At the ML-r2SCAN+rVV10 level, an Al<sub>5</sub>As<sub>3</sub>O<sub>3</sub>(320) slab (space group Pna2<sub>1</sub>, No. 33) shows an ionization energy of 5.63 eV.
At the ML-r2SCAN+rVV10 level, C28H18N6 (space group Cm) shows a hole effective mass of 5.6 m_0.
According to ML-r²SCAN, La3Ge8 (space group Immm) has a Drude plasma frequency of 4.05 eV.
At the ML-r²SCAN level, amorphous aluminum indium oxide (In/(Al+In) = 0.35) (remark: a learned potential made the glass) shows an ε(0) of 11.1.
At the ML-r2SCAN+rVV10 level, a-As–Te (21 at.% As and 79 at.% Te) (remark: a learned potential made the glass) shows a formation energy relative to the pure elements of 0.13 eV per atom.
At the ML-HSE06 level, LuCuB<sub>5</sub>O<sub>10</sub> (space group Ibam, No. 72) shows an ε<sub>∞</sub> of 2.94.
At the ML-HSE06+SOC level, In0.8125Ga0.1875As0.875Sb0.125/In0.625Al0.1875Ga0.1875As on InAs0.5P0.5(001) (remark: this method failed a lab check) shows an electron barrier from In<sub>0.8125</sub>Ga<sub>0.1875</sub>As<sub>0.875</sub>Sb<sub>0.125</sub> into In<sub>0.625</sub>Al<sub>0.1875</sub>Ga<sub>0.1875</sub>As of 0.24 eV.
At the ML-r²SCAN level, crystalline Ir3Sc on amorphous HfO2 (remark: a learned potential made the glass; this method failed a lab check) shows an eWF of 4.34 eV.
According to ML-r2SCAN with HSE06's shift, a-P–Te–Se (4 at.% P, 10 at.% Te and 86 at.% Se) (remark: a learned potential made the glass; this method failed a lab check) has a predicted optical band gap E<sub>g</sub> from the Tauc plot of 1.22 eV.
At the ML-r2SCAN and r2SCAN+rVV10 level, Tl2GdP2S7 (space group C2/m) shows an ε<sub>s</sub> of 13.8.
According to ML-r²SCAN, Mo<sub>2</sub>Cl<sub>3</sub>Ge (space group P1, No. 1) has a predicted E<sub>gap</sub> of 1.08 eV.
At the ML-r²SCAN level, PdSc<sub>6</sub>Se<sub>4</sub> (space group Cmcm, No. 63) shows a formation energy per atom of -1.50 eV per atom.
According to ML-r2SCAN+rVV10, N<sub>8</sub>H<sub>6</sub>FeO<sub>4</sub> (space group P-1, No. 2) has a hole effective mass of 11.2 m_0.
According to ML-r2SCAN+rVV10, Rh (111) on top of N-ended ε-Fe2N-type Ta<sub>2</sub>N (−12−11) (remark: this method failed a lab check) has an interfacial cleavage energy of 4.28 J/m^2.
According to ML-r2SCAN with HSE06's shift, a-SiCaBMgO<sub>x</sub> (Si:Ca:B:Mg = 70:17:7:6) (remark: a learned potential made the glass; this method failed a lab check) has a predicted optical band gap E<sub>g</sub> from the Tauc plot of 6.84 eV.
According to ML-r2SCAN+rVV10 with HSE06 band edges, Fm-3m Ir2P(111) on Cmce LaOS(201) (remark: this method failed a lab check) has an n-type barrier height of 1.80 eV.
At the ML-r²SCAN level, WCo3C2 (space group P-6m2) shows an intrinsic resistivity at 300 K of 40.3 μΩ cm.
According to ML-r2SCAN+rVV10, Li (110) on top of β-YF3-type YF<sub>3</sub> (111) (remark: this method failed a lab check) has an interfacial cleavage energy of 0.80 J/m^2.
At the ML-HSE06 level, a N-for-O substitution (N<sub>O</sub>) in La<sub>4</sub>Zr<sub>3</sub>O<sub>12</sub> (space group P1, No. 1) (remark: further charges may be stable) shows a (-/0) CTL above the VBM of 2.04 eV.
According to ML-r²SCAN, a ThGeN(10-2) slab (space group P2<sub>1</sub>/m, No. 11) has a workfunction of 3.43 eV.
At the ML-r2SCAN+U level, NiWSiO<sub>6</sub> (space group Cc, No. 9) shows a formation energy per atom of -2.23 eV per atom.
According to ML-r²SCAN, W–Ni–B amorphous alloy (57 at.% W, 28 at.% Ni and 15 at.% B) (remark: a learned potential made the glass) has a formation energy relative to the pure elements of 0.16 eV per atom.
At the ML-HSE06+SOC level, the In<sub>0.875</sub>Ga<sub>0.125</sub>As<sub>0.625</sub>P<sub>0.375</sub>/Mg<sub>0.8125</sub>Zn<sub>0.1875</sub>Se interface, coherently strained to (001)-oriented In<sub>0.5625</sub>Al<sub>0.0625</sub>Ga<sub>0.375</sub>As (remark: this method failed a lab check) shows a hole barrier from In<sub>0.875</sub>Ga<sub>0.125</sub>As<sub>0.625</sub>P<sub>0.375</sub> into Zn<sub>0.1875</sub>Mg<sub>0.8125</sub>Se of 1.50 eV.
According to ML-r2SCAN+rVV10 with HSE06 band edges, an Ag (111) contact to single-layer GeS (remark: this method failed a lab check) has an n-type barrier height of 0.90 eV.